{"compound": "amorphous GeAsTeSe (atomic ratio Ge:As:Te:Se = 17:17:54:12)", "method": "ML-r2SCAN+rVV10", "remark": "a learned potential made the glass", "ΔE_form [eV per atom]": 0.04}